Estimates for ideal, clean interfaces

cubic LiF(100) on cubic LiCl(100) by estimated r2SCAN+rVV10 => work of separation 0.2 J/m²
P-62m CaAgP(0001) on Immm Rb2PtS2(011) by estimated r2SCAN+rVV10 => work of separation 0.8 J/m²